# Output of a DFT surrogate

| compound | symmetry | method | phonon contribution to the Helmholtz free energy (T = 50 K) [meV/atom] |
|---|---|---|---|
| NiPt3O6 | Cmmm | ML-r2SCAN+U | 73.7 |
| zinc-blende platinum carbide | - | ML-DFT-r2SCAN | 67.7 |
| SrTa2As2O9 | R-3m | ML-r2SCAN+rVV10 | 64.8 |
| Hf6Ni7Al16 | P4_2/nmc | ML-DFT-r2SCAN | 43.3 |
| cesium hydrosulfide (CsSH) | P2_1/m | ML-r2SCAN+rVV10 | 81.4 |
| CsSiHS3 | Pnnm | ML-r2SCAN+rVV10 | 66.4 |
| CrPdAl2 | Cmme | ML-DFT-r2SCAN | 40.4 |
| Bi2Mg3O6 | C2/m | ML-DFT-r2SCAN | 60.6 |
| Hf2Np2Cu4AgPS10 | Cmcm | ML-DFT-r2SCAN | 34.2 |
| GdSc9BiB3S21 | P1 | ML-r2SCAN+rVV10 | 47.3 |
| Cs2Cd3Ge2S8 | P-1 | ML-r2SCAN+rVV10 | 31.6 |
| BaCdPoO | P6_3mc | ML-DFT-r2SCAN | 25.0 |
| Dy3NiInS7 | P6_3 | ML-DFT-r2SCAN | 34.3 |
| MnLu2O5 | Cmcm | ML-r2SCAN+U | 65.2 |
| NbGe2S6 | Fdd2 | ML-DFT-r2SCAN | 42.1 |
| Ti2Ni2InSb | I-42d | ML-DFT-r2SCAN | 35.8 |